crystal & symmetry & method & electronic contribution to the dielectric constant \\
\hline
MgFeTlO4 & P4122 & ML-r2SCAN+U and HSE06 & 4.56 \\